Estimated by a model fitted to DFT

estimated HSE gives the Ge_Sn-Coᵢ associate in rutile SnO₂ (remark: shallow levels aren't counted) a (2+/3+) thermodynamic transition level above the valence band edge of 0.68 eV.
ML-estimated HSE gives the Sr_Ga-v_Ga associate in β-Ga₂O₃ (remark: shallow levels aren't counted) a (0/+) thermodynamic transition level above the valence band edge of 1.3 eV.
ML-estimated HSE predicts that the v_In-Oᵢ associate in bixbyite In₂O₃ (space group Ia3̄) (remark: shallow levels aren't counted) has a (0/+) thermodynamic transition level above the valence band edge of 1.52 eV.
ML-predicted HSE gives Ca on Zn's site next to Ti on Zn's site in ZnTe (space group F-43m) (remark: shallow levels aren't counted) a (+/2+) thermodynamic transition level above the valence band edge of 0.44 eV.
estimated HSE predicts that the Al_C-Sb_C associate in diamond (C) (remark: shallow levels aren't counted) has a (+/2+) thermodynamic transition level above the valence band edge of 1.48 eV.
ML-predicted HSE gives Y on Al's site next to interstitial Mn in wurtzite AlN (space group P63mc) (remark: shallow levels aren't counted) a (+/2+) thermodynamic transition level above the valence band edge of 2.05 eV.
estimated HSE gives B on C's site next to Pd on Si's site in 4H-SiC (space group P63mc) (remark: shallow levels aren't counted) an acceptor ionization energy (-/0) of 1.26 eV.
ML-predicted HSE predicts that the O_N-Crᵢ associate in c-BN (remark: shallow levels aren't counted) has a (+/2+) thermodynamic transition level above the valence band edge of 2.62 eV.
ML-estimated HSE predicts that the Be_Hf-Hf_Zr associate in monoclinic HfZrO₄ (space group Pc) (atomically ordered alloy) (remark: shallow levels aren't counted) has an acceptor ionization energy (-/0) of 1.28 eV.
ML-estimated HSE predicts that N on O's site next to interstitial Li in θ-Al2O3 (space group C2/m) (remark: shallow levels aren't counted) has a (0/+) thermodynamic transition level above the valence band edge of 1.78 eV.
estimated HSE gives the B_Si-Sc_Si associate in β-Si₃N₄ (space group P6₃/m) (remark: shallow levels aren't counted) a (2-/-) thermodynamic transition level above the valence band edge of 1.82 eV.
surrogate HSE predicts that the Crᵢ-Nᵢ associate in hexagonal GaN (remark: shallow levels aren't counted) has a (0/+) thermodynamic transition level above the valence band edge of 2.47 eV.